Machine-learning estimates, not calculations

formula  functional  remark  work of separation W_sep [J/m2]
Pnma Pd3B(001) on R-3m AgScO2(0001)  ML-predicted r²SCAN+rVV10  this method failed a lab check: work of separation  1.99
P63/mmc Zr2N2S(0001) on Pmn21 AgCu2PS4(010)  ML-predicted r²SCAN+rVV10  -  1.03
CuPd(110) on LaScO3(001) (orthorhombic perovskite structure)  ML-predicted r²SCAN+rVV10  this method failed a lab check: a work of adhesion's change between two substrates  1.4
Al2O3(01−12) (corundum type)/Be(0001) interface  ML-predicted r²SCAN+rVV10  this method failed a lab check: a work of adhesion's change between two substrates  1.19
Pm-3m KMgH3(110) on I4mm BaSrTi2O6(100) [perovskite (110)]  ML-predicted r²SCAN+rVV10  -  2.07
cubic MgPd(110) on top of orthorhombic La3TaO7(001)  ML-predicted r²SCAN+rVV10  this method failed a lab check: work of separation  1.05
rhombohedral Ti5Al2C3(0001) on top of trigonal Ti3O(0001)  ML-predicted r²SCAN+rVV10  -  4.41
monoclinic MoO2(100) on top of orthorhombic InSbS3(001)  ML-predicted r²SCAN+rVV10  this method failed a lab check: work of separation  0.73
cubic Pd(111) on top of hexagonal Os(10-11)  ML-predicted r²SCAN+rVV10  -  5.32
rock salt-structured TiN(110)/Hf(0001) interface  ML-predicted r²SCAN+rVV10  this method has passed no lab check, and failed one on pairs that react  4.07
I-42d CuBS2(101) on R-3c Ga2O3(01-12)  ML-predicted r²SCAN+rVV10  -  0.91
orthorhombic TlF(100) on top of orthorhombic ZrGeTe4(010)  ML-predicted r²SCAN+rVV10  -  0.22
Fd-3m LaPt2(110) on Fm-3m K2Te(110)  ML-predicted r²SCAN+rVV10  this method failed a lab check: work of separation  0.85
I4/mcm V5Si3(100) on Pm-3m Ti3AlC(100)  ML-predicted r²SCAN+rVV10  -  3.92
hexagonal MnSb(10-10) on top of rhombohedral KPrS2(10-14)  ML-predicted r²SCAN+rVV10  this method failed a lab check: work of separation  0.43
R-3m Ti5Al2C3(0001) on Pca21 ZrO2(110)  ML-predicted r²SCAN+rVV10  this method failed a lab check: work of separation  2.76
cubic LiGa(110) on top of hexagonal C(0001)  ML-predicted r²SCAN+rVV10  -  0.39
rhombohedral MgPdF6(0001) on top of orthorhombic RuGa2(010)  ML-predicted r²SCAN+rVV10  -  3.66
hexagonal V2AlC(0001) on top of cubic YbIn(111)  ML-predicted r²SCAN+rVV10  -  3.06
P63mc MoN(11-20) on P63/mmc ScAl3C3(0001)  ML-predicted r²SCAN+rVV10  this method failed a lab check: work of separation  2.19
cubic CuS2(100) on top of cubic AlAs(100)  ML-predicted r²SCAN+rVV10  this method failed a lab check: work of separation  1.12
Fm-3m Ag(111) on R-3m GeSb2Te4(0001)  ML-predicted r²SCAN+rVV10  this method failed a lab check: work of separation  0.82
hexagonal Be(0001) on top of trigonal Nd2O3(0001)  ML-predicted r²SCAN+rVV10  this method failed a lab check: work of separation  1.41
tetragonal NiF2(110) on top of cubic CdTe(110)  ML-predicted r²SCAN+rVV10  -  0.62
orthorhombic Cr3C(010) on top of TaN(11-20) [P-6m2]  ML-predicted r²SCAN+rVV10  -  4.96
Fm-3m ThSe(100) on F-43m ZnSe(100)  ML-predicted r²SCAN+rVV10  this method failed a lab check: work of separation  1
orthorhombic NiSi(011) on top of monoclinic LaNbO4(110)  ML-predicted r²SCAN+rVV10  this method failed a lab check: work of separation  1.15
cubic PdSb2(110) on top of cubic Li2Te(110)  ML-predicted r²SCAN+rVV10  this method failed a lab check: work of separation  0.77
cubic CdTe(100) on top of monoclinic MgWO4(11-1)  ML-predicted r²SCAN+rVV10  -  0.36
cubic HfIr3(111) on top of cubic HgF2(110)  ML-predicted r²SCAN+rVV10  this method failed a lab check: work of separation  2.85
cubic Co2FeSi(110) on top of rhombohedral MoS2(0001)  ML-predicted r²SCAN+rVV10  this method failed a lab check: work of separation  1.01
hexagonal CoSn(20-21) on top of orthorhombic Sr2PdO3(001)  ML-predicted r²SCAN+rVV10  this method failed a lab check: work of separation  0.8